These calculated values have been blurred a little, so none is exact

## gallium phosphide, complex of Cd replacing Ga and a P vacancy (Cd_Ga–V_P)
approximate DFT-HSE06 results
transition level (2+/0) above E_v: 0.44 eV

## monoclinic ZrO2 in P21/c, Nb on Zr's site next to Sc on Zr's site
approximate DFT-HSE06 results
donor level (+/0) above E_v: 0.5 eV

## cubic yttrium oxide in Ia-3, cubic, O self-interstitial (O_i)
approximate DFT-HSE06 results
transition level (0/2-) above E_v: 1.48 eV

## alpha-quartz silica in P3_221, trigonal, complex of Zr replacing Si and the Cu interstitial (Zr_Si–Cu_i)
approximate DFT-HSE06 results
remark: the host may rearrange around Zr_Si–Cu_i(-1)
transition level (+/-) above E_v: 4.94 eV

## monoclinic hafnium oxide, complex of F replacing O and Ti replacing Hf (F_O–Ti_Hf)
approximate DFT-HSE06 results
acceptor level (0/-) above E_v: 4.51 eV

## beta-gallium oxide in C2/m, monoclinic, complex of Ca replacing Ga and Cl replacing O (Ca_Ga–Cl_O)
approximate DFT-HSE06 results
double donor level (2+/+) above E_v: 0.09 eV

## magnesium oxide, complex of Al replacing Mg and Ga replacing Mg (Al_Mg–Ga_Mg)
approximate DFT-HSE06 results
transition level (2+/0) above E_v: 5.54 eV

## silicon, complex of a substitutional B impurity and the Mn interstitial (B_Si–Mn_i)
approximate DFT-HSE06 results
remark: at or just beyond a band edge in HSE06
acceptor level (0/-) above E_v: 0.83 eV

## alpha-alumina in R-3c, rhombohedral, complex of Ca replacing Al and Ca replacing Al (Ca_Al–Ca_Al)
approximate DFT-HSE06 results
remark: the host may rearrange around Ca_Al–Ca_Al(+1)
donor level (+/0) above E_v: 0.55 eV

## InGaZnO4 in P2/m, Ga on Zn's site next to a vacancy of In, an ordered alloy
approximate DFT-HSE06 results
remark: Ga_Zn–v_In(+2) can rearrange into a lower defect; the host may rearrange around Ga_Zn–v_In(+2); a lower state of Ga_Zn–v_In(+2) may be missing; the host may rearrange around Ga_Zn–v_In(+1); Ga_Zn–v_In can rearrange into a lower defect
double donor level (2+/+) above E_v: 0.69 eV

## aluminum nitride, As replacing N (As_N)
approximate DFT-HSE06 results
remark: As_N can rearrange into a lower defect
double donor level (2+/+) above E_v: 0.67 eV

## h-BN in P63/mmc, B on N's site next to O on N's site
approximate DFT-HSE06 results
acceptor level (0/-) above E_v: 3.67 eV

## 3C-silicon carbide, complex of a C vacancy and a C vacancy (V_C–V_C)
approximate DFT-HSE06 results
triple donor level (3+/2+) above E_v: 0.66 eV

## C in Fd-3m, Mg on C's site next to Si on C's site
approximate DFT-HSE06 results
acceptor level (0/-) above E_v: 3.65 eV

## bixbyite indium oxide, complex of Al replacing In and C replacing O (Al_In–C_O)
approximate DFT-HSE06 results
transition level (4+/2+) above E_v: 1.9 eV

## rhombohedral lanthanum aluminate, complex of Mg replacing Al and the H interstitial (Mg_Al–H_i)
approximate DFT-HSE06 results
transition level (0/2-) above E_v: 4.42 eV

## anatase titanium dioxide in I4_1/amd, tetragonal, complex of Mg replacing Ti and Nb replacing Ti (Mg_Ti–Nb_Ti)
approximate DFT-HSE06 results
remark: the host may rearrange around Mg_Ti–Nb_Ti(+1)
transition level (+/-) above E_v: 1.18 eV

## monoclinic HZO in Pc, monoclinic, complex of Al replacing Zr and F replacing O (Al_Zr–F_O), long-range-ordered alloy
approximate DFT-HSE06 results
double acceptor level (-/2-) above E_v: 5.47 eV

## zircon (ZrSiO4), complex of F replacing O and La replacing Zr (F_O–La_Zr)
approximate DFT-HSE06 results
donor level (+/0) above E_v: 0.37 eV

## rutile tin dioxide, complex of Al replacing Sn and Zn replacing Sn (Al_Sn–Zn_Sn)
approximate DFT-HSE06 results
remark: the host may rearrange around Al_Sn–Zn_Sn(-1)
double acceptor level (-/2-) above E_v: 1.27 eV

## hafnon (hafnium silicate), complex of N replacing O and an O vacancy (N_O–V_O)
approximate DFT-HSE06 results
double donor level (2+/+) above E_v: 1.59 eV

## indium phosphide, complex of an In vacancy and a P vacancy (V_In–V_P)
approximate DFT-HSE06 results
donor level (+/0) above E_v: 0.22 eV

## cubic BAs in F-43m, Si on B's site next to a vacancy of B
approximate DFT-HSE06 results
donor level (+/0) above E_v: 0.02 eV

## beta-Si3N4 in P63/m, P on Si's site next to Ti on Si's site
approximate DFT-HSE06 results
remark: some electrons of P_Si–Ti_Si(-3) may be the host's own; some electrons of P_Si–Ti_Si(-4) may be the host's own; P_Si–Ti_Si(-4) may not be converged
transition level (3-/4-) above E_v: 5.62 eV

## wurtzite GaN in P63mc, Si on Ga's site next to interstitial F
approximate DFT-HSE06 results
remark: Si_Ga–F_i(+2) can rearrange into a lower defect
transition level (2+/0) above E_v: 0.06 eV

## hexagonal lanthanum oxide, complex of N replacing O and the H interstitial (N_O–H_i)
approximate DFT-HSE06 results
remark: N_O–H_i(+5) may not be converged; the host may rearrange around N_O–H_i(+2)
transition level (5+/2+) above E_v: 1.72 eV

## gallium arsenide, complex of Sn replacing Ga and an As vacancy (Sn_Ga–V_As)
approximate DFT-HSE06 results
remark: Sn_Ga–v_As(-1) can rearrange into a lower defect; Sn_Ga–v_As can rearrange into a lower defect
acceptor level (0/-) above E_v: 1.24 eV